Surrogate-model predictions for known or invented materials (not simulated directly).

Compound  Symmetry  System  Method  Remark  Electron affinity [eV]
AgTaO(SeO3)2  Cmcm  (100) slab, from the bulk band edges  ML-r2SCAN+rVV10  -  2.8
Ba5TaN5  C2/m  (001) slab, from the bulk band edges  ML-r2SCAN+rVV10  -  0.9
dizinc titanate (Zn2TiO4)  Fddd  (010) slab, from the bulk band edges  ML-DFT-HSE06  -  3.6
V4SiSe4S4  F-43m  (100) slab, from the bulk band edges  ML-DFT-HSE06  -  4.6
La2Dy2Mg2Al2S11  P21  (001) slab, from the bulk band edges  ML-DFT-HSE06  4f levels left out  3.6
Cs3Sc2Cl9  R-3c  (01-12) surface, from the bulk band edges  ML-DFT-HSE06  -  2.5
CaAl4As4Se  R3m  (10-14) slab, from the bulk band edges  ML-DFT-HSE06  -  3.3
C11H12O5  P-1  (012) slab, from the bulk band edges  ML-DFT-r2SCAN  -  3.1
LuBiO4  C2/c  (110) slab, from the bulk band edges  ML-DFT-r2SCAN  -  5.0
Na2HgTe2  Ibam  (021) slab, from the bulk band edges  ML-DFT-HSE06  -  3.4
BaIn2Se4  Cccm  (001) slab, from the bulk band edges  ML-r2SCAN+rVV10  -  2.5
Sn3CuMoO6  C2/c  (010) surface, from the bulk band edges  ML-DFT-HSE06  -  3.3
Ba3N2  Ia-3  (211) surface, from the bulk band edges  ML-DFT-r2SCAN  -  1.3
Ba2Mg3S5  P-3  (0001) slab, from the bulk band edges  ML-DFT-HSE06  -  2.2
Lu3CuO5  P31m  (0001) slab, from the bulk band edges  ML-DFT-HSE06  -  1.9
HgGa4As4S  R3m  (11-20) surface, from the bulk band edges  ML-DFT-r2SCAN  -  4.5